Estimates for ideal, clean interfaces

[estimated r²SCAN+rVV10] orthorhombic InS(010)/orthorhombic HfGeTe₄(010): work of separation = 0.29 J/m2
[estimated r²SCAN+rVV10] P63mc Ru7B3(10-10) on Fm-3m MgS(100) (remark: this method failed a lab check: work of separation): work of separation = 1.5 J/m2
[estimated r²SCAN+rVV10] trigonal SiTe₂(0001)/rhombohedral ZnTiO₃(0001) (remark: this method failed a lab check: work of separation): work of separation = 0.44 J/m2
[estimated r²SCAN+rVV10] cubic LaN(100)/cubic Cu₃NbS₄(100): work of separation = 1.33 J/m2
[estimated r²SCAN+rVV10] cubic CuBr(100)/orthorhombic FeP₂(101): work of separation = 0.97 J/m2
[estimated r²SCAN+rVV10] Pm-3m ZrIr3(111) on R-3m NaHF2(11-20) (remark: this method failed a lab check: work of separation): work of separation = 0.85 J/m2
[estimated r²SCAN+rVV10] Cd(0001) on PbO(001) (litharge structure) (remark: this method failed a lab check: a work of adhesion's change between two substrates): work of separation = 0.42 J/m2
[estimated r²SCAN+rVV10] tetragonal Ni₃P(101)/tetragonal Ta₂Ni(110): work of separation = 4.87 J/m2
[estimated r²SCAN+rVV10] bcc Li(100)/trigonal Sc₂C(101̄0): work of separation = 1.53 J/m2
[estimated r²SCAN+rVV10] P63/mmc Ti2GaC(0001) on I4/mmm Ba4As2O(101) (remark: this method failed a lab check: work of separation): work of separation = 1.54 J/m2
[estimated r²SCAN+rVV10] hexagonal Zn(0001)/tetragonal CrO₂(101): work of separation = 1.76 J/m2
[estimated r²SCAN+rVV10] hexagonal Zr(0001)/cubic V₃Si(111): work of separation = 4.3 J/m2